Neural-network predictions for known or invented materials (not first-principles results):

At the ML-r2SCAN meta-GGA level, Cu2Bi2O2TeSe (P4mm) shows a CBM effective mass of 0.25 m0.
According to ML-r²SCAN+rVV10, TaK3S4 (I-43m) has a CBM effective mass of 1.3 m0.
According to ML-r²SCAN+U, Mo2CrAgN8 (P2_12_12_1) has a CBM effective mass of 3 m0.
According to ML-r²SCAN+rVV10, C8H12N6O6 (P21/c) has a CBM effective mass of 6 m0.
According to ML-r²SCAN+U+rVV10, WTlH2Br8 (C2/c) has a CBM effective mass of 1.8 m0.
At the ML-r2SCAN meta-GGA level, KBCF6 (P2_1/c) shows a CBM effective mass of 1.0 m0.
According to ML-r²SCAN+rVV10, MnSe6F2 (P-1) has a CBM effective mass of 0.7 m0.
According to ML-r²SCAN+rVV10, PH27C18N20O13 (Cc) has a CBM effective mass of 15 m0.
According to ML-r²SCAN+rVV10, Cs2Au2Se3 (I41/a) has a CBM effective mass of 1.1 m0.
At the ML-r²SCAN+rVV10 level, Zn8H9Cl3O3 (P2_1) shows a CBM effective mass of 0.5 m0.
At the ML-r²SCAN+U level, CoY2F8 (C2/m) shows a CBM effective mass of 28 m0.
According to ML-r2SCAN meta-GGA, Al6Ga3Fe3Ge6Os4 (P4_2/mnm) has a CBM effective mass of 1.7 m0.
At the ML-r²SCAN+rVV10 level, C18H13BCl2P2O3 (C2) shows a CBM effective mass of 6 m0.
According to ML-r²SCAN+U, Ta2Mg7CaSb14O48 (P2_1/c) has a CBM effective mass of 0.4 m0.
According to ML-r2SCAN meta-GGA, Yb2HIO6 (Cm) has a CBM effective mass of 32 m0.
According to ML-r²SCAN+rVV10, SnMg3Cl8 (R-3m) has a CBM effective mass of 0.9 m0.
According to ML-r2SCAN meta-GGA, PdZrO4 (I41md) has a CBM effective mass of 1.0 m0.
According to ML-r2SCAN meta-GGA, GaCa3N3 (P2_1/c) has a CBM effective mass of 0.3 m0.
According to ML-r2SCAN meta-GGA, ZnSr3Ba3PoO10 (P-1) has a CBM effective mass of 0.8 m0.
According to ML-r²SCAN+U+rVV10, ammineite (CuN2H6Cl2) has a CBM effective mass of 6 m0.
According to ML-r²SCAN+rVV10, Y2GeAt2 (R-3m) has a CBM effective mass of 0.4 m0.
At the ML-r2SCAN meta-GGA level, ZnTbPO (P4/nmm) shows a CBM effective mass of 0.4 m0.
At the ML-r²SCAN+rVV10 level, C14H15ClBr2O2Zn (P-1) shows a CBM effective mass of 6 m0.
At the ML-r²SCAN+rVV10 level, In2AlPS3 (Cm) shows a CBM effective mass of 0.24 m0.
According to ML-r²SCAN+rVV10, GeOS (C2/m) has a CBM effective mass of 0.4 m0.
At the ML-r2SCAN meta-GGA level, Be2NOF5 (P3) shows a CBM effective mass of 18 m0.
According to ML-r2SCAN meta-GGA, InBa2F7 (P2_1/c) has a CBM effective mass of 0.7 m0.
According to ML-r²SCAN+U+rVV10, WNa2Cl4F2 (C2/m) has a CBM effective mass of 19 m0.
At the ML-r²SCAN+rVV10 level, Ga2ZnTe2S2 (P1) shows a CBM effective mass of 0.3 m0.
At the ML-r²SCAN+rVV10 level, PbIrCl6 (P-1) shows a CBM effective mass of 11 m0.
At the ML-r²SCAN+rVV10 level, C9H7MnO3 (P-1) shows a CBM effective mass of 10 m0.
According to ML-r²SCAN+rVV10, C15H13BrO5S (P-1) has a CBM effective mass of 7 m0.